# Machine-learning estimates for possibly hypothetical materials

When amorphous Ta83Si15Nb2 oxide is calculated with ML-r²SCAN+rVV10 (remark: a learned potential made the glass), the ΔE_form is -3.01 eV/atom.
We ran ML-r²SCAN+rVV10 on SrO–SiO₂–MgO–Al₂O₃ glass (60.2 mol% SrO, 30.6 mol% SiO₂, 7.1 mol% MgO, 2 mol% Al₂O₃) (remark: a learned potential made the glass) and found that its ΔE_form is -3.22 eV/atom.
We ran ML-r²SCAN+rVV10 on Zr₆Si₃₁N₃₀H₃₃ glass (at.%, density 2.342 g/cm³) (remark: a learned potential made the glass) and found that its ΔE_form is -0.65 eV/atom.
When amorphous Si46Al23Ba23Zr8 oxide is calculated with ML-r²SCAN+rVV10 (remark: a learned potential made the glass), the ΔE_form is -3.20 eV/atom.
We ran ML-r2SCAN on Fe₂₇Si₄₄P₂₉ glass (at.%) (remark: a learned potential made the glass) and found that its ΔE_form is -0.09 eV/atom.
We ran ML-r²SCAN+rVV10 on amorphous Al65La18Ti9Bi8 oxide (remark: a learned potential made the glass) and found that its ΔE_form is -3.22 eV/atom.
When Fe₆₇Ti₁₃La₅B₁₅ glass (at.%) is calculated with ML-r2SCAN (remark: a learned potential made the glass), the ΔE_form is 0.03 eV/atom.
We ran ML-r²SCAN+rVV10 on Nb₂O₅–HfO₂–TiO₂ glass (40.8 mol% Nb₂O₅, 42.3 mol% HfO₂, 16.9 mol% TiO₂) (remark: a learned potential made the glass) and found that its ΔE_form is -3.14 eV/atom.
We ran ML-r²SCAN+rVV10 on Al₂O₃–SiO₂–TiO₂–B₂O₃ glass (35.4 mol% Al₂O₃, 30.6 mol% SiO₂, 30.6 mol% TiO₂, 3.5 mol% B₂O₃) (remark: a learned potential made the glass) and found that its ΔE_form is -3.12 eV/atom.
When Si₅Te₁₈Se₇₇ glass (at.%) is calculated with ML-r²SCAN+rVV10 (remark: a learned potential made the glass), the ΔE_form is 0.04 eV/atom.
When SiO₂–ZrO₂–B₂O₃ glass (78.9 mol% SiO₂, 15.8 mol% ZrO₂, 5.3 mol% B₂O₃) is calculated with ML-r²SCAN+rVV10 (remark: a learned potential made the glass), the ΔE_form is -3.01 eV/atom.
When amorphous Sb44Ge3Te53 is calculated with ML-r²SCAN+rVV10 (remark: a learned potential made the glass), the ΔE_form is 0.04 eV/atom.